| Compound | Symmetry | Theory | Remark | Estimated least direct gap slope with log volume [eV] |
|---|---|---|---|---|
| Sn2(PO4)2(SO4) | #9 | ML-DFT-r2SCAN | - | -8.79 |
| perovskite PrScO3 | - | ML-r2SCAN+U | 4f levels left out | -1.80 |
| La4Sc4SnSe13 | P-4m2 | ML-r2SCAN+rVV10 | - | 2.59 |
| ordered Hg0.25Zn0.75S | #215 | ML-r2SCAN+rVV10 | - | -3.27 |
| Gd7BiO12 | #24 | ML-DFT-r2SCAN | - | 0.65 |
| BaCa2ZnTe4 | #63 | ML-r2SCAN+rVV10 | - | 1.99 |
| KCaH3 | #221 | ML-DFT-r2SCAN | - | 0.30 |
| NbSeOF7 | #62 | ML-r2SCAN+rVV10 | - | 0.62 |
| Ba2Pt3O8 | #14 | ML-DFT-r2SCAN | - | -1.38 |
| Fr3(TeO3)I | #143 | ML-DFT-r2SCAN | - | -0.87 |
| Zn3P2S8 | #119 | ML-DFT-r2SCAN | - | 1.19 |
| MnSbSe2Br | #12 | ML-r2SCAN+rVV10 | - | -0.76 |
| Bi2Te3 | #160 | ML-r2SCAN+rVV10 | - | 3.20 |
| Sn2Pt5S11 | #20 | ML-r2SCAN+rVV10 | - | 1.93 |
| CaSbF5 | #14 | ML-DFT-r2SCAN | - | 0.33 |
| SnPbS2 | #113 | ML-r2SCAN+rVV10 | - | 2.59 |
| Mg(HSO4)2 | #14 | ML-DFT-r2SCAN | - | -3.76 |
| BaGeIn2S6 | #1 | ML-DFT-r2SCAN | - | 0.94 |
| NaPN2 | #122 | ML-DFT-r2SCAN | - | -2.23 |
| NaLiTa2S6 | #143 | ML-DFT-r2SCAN | - | 0.98 |
| YAsSc4S8 | #1 | ML-DFT-r2SCAN | - | 1.71 |
| Sc9Ti3Al3Te2S24 | #2 | ML-DFT-r2SCAN | - | 0.99 |
| Ti3MnSb2(CO4)6 | #146 | ML-r2SCAN+U | - | 2.18 |
| Ca5Ru2O10 | #6 | ML-DFT-r2SCAN | - | 0.70 |
| CaGa2ZrO6 | R-3 | ML-DFT-r2SCAN | - | -5.43 |
| CaHAsO4 | P1 | ML-DFT-r2SCAN | - | -3.24 |
| HoYS3 | Pnma | ML-r2SCAN+rVV10 | 4f levels left out | 2.62 |
| Bi2MgInO6 | #146 | ML-DFT-r2SCAN | - | -0.13 |
| BaScCuTe3 | #62 | ML-r2SCAN+rVV10 | - | 1.14 |
| GdAl23Ge6O48 | #71 | ML-DFT-r2SCAN | - | -8.43 |
| CuAlTeO6 | #102 | ML-DFT-r2SCAN | - | -4.29 |
| Fe5(GeO4)4 | #2 | ML-r2SCAN+U | - | 0.37 |